## potassium lanthanum niobium oxide (KLaNb₄O₁₂) [Pmn2₁]
ML-r²SCAN results
predicted band gap: 2.69 eV

## sodium titanium scandium oxide (NaTi₂ScO₆) [Pmc2₁]
ML-r²SCAN results
predicted band gap: 3.30 eV

## intermetallic TaMn₂Pd₉ [P1̄]
ML-r²SCAN results
predicted band gap: 0.00 eV

## lithium palladium arsenide (Li₆Pd₅As) [P6̄2m]
ML-r²SCAN results
predicted band gap: 0.00 eV

## cesium lithium cadmium oxide (CsLiCdO₂) [I4̄m2]
ML-r²SCAN+rVV10 results
predicted band gap: 2.16 eV

## HoCrO₄I [C2/m]
ML-r²SCAN+U results
remark: 4f levels left out
predicted band gap: 0.42 eV

## Sc3NbB6 [Amm2]
ML-r²SCAN results
predicted band gap: 0.00 eV

## potassium gallium plutonium oxide (K₂GaPuO₆) [Fm3̄m]
ML-r²SCAN results
predicted band gap: 1.44 eV